# Estimates from a network trained on simulations for possibly hypothetical materials (not first-principles results)

ML-HSE06 run on KCu2NbSe4 (space group Ama2, #40), W_Nb defect (remark: further charges may be stable) finished: donor level (+/0) above Ev = 1.37 eV
ML-r2SCAN with HSE06 band edges run on AlN (space group Fm-3m, #225), P_N defect (remark: further charges may be stable) finished: donor level (+/0) above Ev = 0.78 eV
ML-HSE06 run on FeN (space group F-43m), Co on Fe's site (remark: further charges may be stable) finished: donor level (+/0) above Ev = 0.42 eV
ML-HSE06 run on Sr6Y2O9 (space group P-3m1, #164), Y_Sr defect (remark: further charges may be stable) finished: donor level (+/0) above Ev = 4.89 eV
ML-r2SCAN with HSE06 band edges run on ZnB2O4 (space group Pbcn, #60), Zn_i defect (remark: further charges may be stable) finished: donor level (+/0) above Ev = 4.33 eV
ML-DD-RSH-CAM run on AgAlO2 (space group R-3m, #166), Hf_Al defect (remark: further charges may be stable) finished: donor level (+/0) above Ev = 3.44 eV
ML-HSE06 run on Cu2MgGeTe4 (space group I-42m), Al on Mg's site (remark: further charges may be stable) finished: donor level (+/0) above Ev = 0.89 eV
ML-HSE06 run on ordered GaSb0.75P0.25 (space group P-43m, #215), O_Sb defect (remark: further charges may be stable) finished: donor level (+/0) above Ev = 0.43 eV
ML-DD-RSH-CAM run on SnO2 (space group Pnnm, #58), V_O defect (remark: further charges may be stable) finished: donor level (+/0) above Ev = 3.49 eV
ML-HSE06 run on Co2O3 (space group Fdd2, #43), Cu_i defect (remark: further charges may be stable) finished: donor level (+/0) above Ev = 2.28 eV
ML-r2SCAN with HSE06 band edges run on Ca7PbTi16O40 (space group Fmm2, #42), F_O defect (remark: further charges may be stable) finished: donor level (+/0) above Ev = 3.53 eV
ML-r2SCAN with HSE06 band edges run on BaMo3O10 (space group P21/c), La on Ba's site (remark: further charges may be stable) finished: donor level (+/0) above Ev = 3.26 eV
ML-HSE06 run on In3AsS4 (space group P63, #173), vanadium replacing indium (remark: further charges may be stable) finished: donor level (+/0) above Ev = 0.40 eV
ML-HSE06 run on Ca2LaNbO6 (space group R3), W on Nb's site (remark: further charges may be stable) finished: donor level (+/0) above Ev = 3.95 eV
ML-HSE06 run on CaB2Te4 (space group Cccm, #66), H_Te defect (remark: further charges may be stable) finished: donor level (+/0) above Ev = 0.79 eV
ML-HSE06 run on GaVO3 (space group P21/m, #11), Ga_i defect (remark: further charges may be stable) finished: donor level (+/0) above Ev = 2.81 eV
ML-DD-RSH-CAM run on Zn3Se2Te (space group Cc, #9), F_Te defect (remark: further charges may be stable) finished: donor level (+/0) above Ev = 2.14 eV
ML-r2SCAN with HSE06 band edges run on CsOH (space group Pnma, #62), Ir_O defect (remark: further charges may be stable) finished: donor level (+/0) above Ev = 2.84 eV
ML-r2SCAN with HSE06 band edges run on ordered Mg0.25Zn0.75S (space group I-42m, #121), Fe_Zn defect (remark: further charges may be stable) finished: donor level (+/0) above Ev = 1.09 eV
ML-HSE06 run on AgZn2AlS4 (space group I-42m, #121), N_S defect (remark: further charges may be stable) finished: donor level (+/0) above Ev = 0.27 eV
ML-r2SCAN with HSE06 band edges run on KTlSiS3 (space group C2/m, #12), V_S defect (remark: further charges may be stable) finished: donor level (+/0) above Ev = 1.03 eV
ML-r2SCAN+rVV10 with HSE06 band edges run on SiS2 (space group P21/c), Bi on Si's site (remark: further charges may be stable) finished: donor level (+/0) above Ev = 1.36 eV
ML-r2SCAN with HSE06 band edges run on Ca2MgWO6 (space group P21/c, #14), Nb_Mg defect (remark: further charges may be stable) finished: donor level (+/0) above Ev = 4.25 eV
ML-HSE06 run on SrBeGe2N4 (space group I-4), Mn on Sr's site (remark: further charges may be stable) finished: donor level (+/0) above Ev = 0.66 eV